# Estimates from a network trained on simulations for materials that may not exist

Q: What does ML-r²SCAN give for NaPF6 (R-3) (remark: without LO-TO splitting)?
A: The maximum zone-center phonon frequency (no LO-TO splitting) is 811 cm^-1.

Task: estimate the ML-r²SCAN+rVV10 result for CaIn2P2 (P63/mmc) (remark: without LO-TO splitting).
Answer: maximum zone-center phonon frequency (no LO-TO splitting) 301 cm^-1

Task: estimate the ML-r²SCAN result for Li3P (Fm-3m, #225) (remark: without LO-TO splitting).
Answer: maximum zone-center phonon frequency (no LO-TO splitting) 411 cm^-1

Task: estimate the ML-r²SCAN result for MgSnZrO6 (P42nm, #102) (remark: without LO-TO splitting).
Answer: maximum zone-center phonon frequency (no LO-TO splitting) 808 cm^-1